compound	symmetry	theory	largest gap in the phonon spectrum [cm^-1]
B6TiO12	P6122	ML-r²SCAN	171